Machine-learning estimates, not calculations

Q: What does ML-estimated r²SCAN+rVV10 give for a Fm-3m YP (100)/P-4m2 Ga2AsP (100) [zincblende (110)] junction (remark: this method failed a lab check: work of separation)?
A: The ideal work of separation (W_sep) is 0.77 J m-2.

Task: estimate the ML-estimated r²SCAN+rVV10 result for Ba (110) bonded to Ta2O5 (110) (remark: this method failed a lab check: a work of adhesion's change between two substrates).
Answer: separation work 1.74 J m-2

Task: estimate the ML-estimated r²SCAN+rVV10 result for a Fm-3m HfO2 (110)/I23 Bi12SiO20 (110) junction.
Answer: ideal work of separation (W_sep) 1.56 J m-2

Task: estimate the ML-estimated r²SCAN+rVV10 result for P4/mmm Ba2Nb5O9(001) on F-43m ZnSe(110) (remark: this method failed a lab check: work of separation).
Answer: ideal work of separation (W_sep) 0.77 J m-2

Q: What does ML-estimated r²SCAN+rVV10 give for W (110) bonded to LiTaO3 (11−20) (remark: this method failed a lab check: a work of adhesion's change between two substrates)?
A: The separation work is 2.14 J m-2.

Task: estimate the ML-estimated r²SCAN+rVV10 result for a Pm-3m NdCd (110)/P6_3/mcm Ti5Si3 (10-11) junction.
Answer: ideal work of separation (W_sep) 2.5 J m-2

Q: What does ML-estimated r²SCAN+rVV10 give for CuZn (110) bonded to NaTaO3 (120) (remark: this method failed a lab check: a work of adhesion's change between two substrates)?
A: The separation work is 0.55 J m-2.

Q: What does ML-estimated r²SCAN+rVV10 give for a P6_3/mmc Lu (0001)/P4/nmm ThOTe (001) junction (remark: this method failed a lab check: work of separation)?
A: The ideal work of separation (W_sep) is 1.64 J m-2.

Q: What does ML-estimated r²SCAN+rVV10 give for an Im-3m K (111)/Fd-3m Si (111) junction (remark: this method failed a lab check: work of separation)?
A: The ideal work of separation (W_sep) is 1.37 J m-2.

Task: estimate the ML-estimated r²SCAN+rVV10 result for a Pm-3m ScAl3 (100)/Fd-3m LaPt2 (111) junction.
Answer: ideal work of separation (W_sep) 2.93 J m-2

Task: estimate the ML-estimated r²SCAN+rVV10 result for Fm-3m Rh(111) on I41/a SrWO4(001) (remark: this method failed a lab check: work of separation).
Answer: ideal work of separation (W_sep) 0.87 J m-2

Task: estimate the ML-estimated r²SCAN+rVV10 result for a Fm-3m LaS (100)/I-42d CdGeAs2 (100) junction (remark: this method failed a lab check: work of separation).
Answer: ideal work of separation (W_sep) 1.41 J m-2

Q: What does ML-estimated r²SCAN+rVV10 give for a P-6m2 MoC (10-10)/Im-3m W (100) junction?
A: The ideal work of separation (W_sep) is 6.16 J m-2.

Q: What does ML-estimated r²SCAN+rVV10 give for F-43m BAs(100) on Pna21 BeSiN2(010)?
A: The ideal work of separation (W_sep) is 2.3 J m-2.

Task: estimate the ML-estimated r²SCAN+rVV10 result for P63/mmc Ta2GaC(0001) on P63/mcm Y5Ge3(0001).
Answer: ideal work of separation (W_sep) 3.33 J m-2

Q: What does ML-estimated r²SCAN+rVV10 give for a Fm-3m TiN (100)/I4/m Ti4O5 (100) junction?
A: The ideal work of separation (W_sep) is 2.28 J m-2.